Estimated by a model fitted to DFT

compound; symmetry; case; theory; result
anatase (TiO2); -; Be_i-Ni_i pair; estimated HSE06; binding energy (positive if they attract) (Be_i(+2) + Ni_i(+2) → Be_i–Ni_i(+4)) -0.34 eV
In0.5Ga0.5As, with In and Ga in alternate (001) planes (the real alloy is mostly random); -; Sn_In-Y_In complex; estimated HSE06; binding energy (positive if they attract) (between neutral defects) -0.02 eV
β-Ga2O3; C2/m; La occupying one Ga site adjacent to substitutional Cl on the O site; ML-estimated HSE06; fixed-charge binding energy (q = +1) 0 eV
rhombohedral LaAlO3; -; Br on O's site next to interstitial Al; ML-HSE06; energy gain upon Br_O(+1) + Al_i(+1) + 2 e⁻ → Br_O–Al_i(0) 0.25 eV
θ-Al2O3; -; Ni-on-Al substitution next to La on the Al sublattice; ML-predicted HSE06; complex binding energy for total charge +1 0.54 eV
silicon; -; Ga substituting for Si and substitutional Be on the Si site on neighbouring sites; surrogate HSE06; pair binding energy for a Fermi level at the valence band's top 0.3 eV
4H-SiC; -; substitutional Be on the C site and the S-on-C substitution side by side; estimated HSE06; binding energy in the neutral charge state 5.04 eV
α-quartz SiO2; -; fluorine replacing an oxygen atom next to interstitial chromium; ML-estimated HSE06; binding energy of the pair in charge state +3 -1.79 eV
InGaZnO4; P2/m; Ba substituting for Zn next to a Ga atom occupying an In site, an ordered alloy; ML-HSE06; binding energy with the Fermi level at mid-gap 0.26 eV
zinc-blende GaAs; -; Nb_Ga-O_As pair; estimated HSE06; binding energy of the neutral pair 0.93 eV
zinc-blende SiGe; F-43m; complex of P on the Ge sublattice and Ag on the Ge sublattice at nearest-neighbour separation, an ordered alloy; ML-estimated HSE06; binding energy evaluated at mid-gap 0.62 eV
Hf0.5Zr0.5O2 in hafnia's polar orthorhombic form, with Hf and Zr in alternate (001) planes; -; V_Hf defect directly beside the W-on-Zr substitution; ML-estimated HSE06; binding energy with the Fermi level at the host's own trapped hole's level 0.23 eV
HfSiO4; I41/amd; N on O's site next to Na on Hf's site; ML-HSE06; binding energy (Fermi level at the conduction band's bottom) -1.57 eV
ferroelectric orthorhombic HfO2; -; C on O's site next to S on O's site; ML-HSE06; charge-neutral pair binding energy 1.59 eV
β-Si3N4; -; Ag substituting for Si and P at a site normally held by Si on neighbouring sites; ML-HSE06; binding energy (positive if they attract) (between neutral defects) 4.87 eV
bixbyite In2O3; -; Cl_i-Fe_i pair; ML-HSE06; binding energy (positive if they attract) (Cl_i(+1) + Fe_i(+3) → Cl_i–Fe_i(+4)) -0.93 eV